Surrogate-model predictions

Task: estimate the ML-HSE06 result for an extra Co atom between lattice sites paired with Co at an interstitial site at nearest-neighbour distance in silicon.
Answer: binding energy (positive if they attract) (Fermi level at the conduction band's bottom) 0.52 eV

Q: What does ML-estimated HSE06 give for a Cu_i interstitial beside K on the Hf site in HfO2 (Pca21) (remark: shallow levels aren't counted)?
A: The transition level below conduction band (-2/-4) is 0.77 eV.

Q: What does ML-estimated HSE06 give for the Hf-on-Al substitution immediately neighbouring P at a site normally held by Al in corundum (Al2O3) (remark: shallow levels aren't counted)?
A: The transition level above valence band (-3/-5) is 7.78 eV.

Q: What does ML-predicted HSE06 give for the La_Ga-V_O complex in β-Ga2O3 (remark: shallow levels aren't counted)?
A: The +2/0 charge-state transition energy above the VBM is 3.02 eV.

Q: What does ML-HSE06 give for the Hf_C-V_C pair in 4H-SiC (remark: shallow levels aren't counted)?
A: The +1/0 ionization level above the VBM is 1.62 eV.

Task: estimate the ML-estimated r2SCAN result for vacancy-assisted Re on Al sites (with V_Al), q = -1 in AlN (wurtzite).
Answer: diffusion barrier 3.35 eV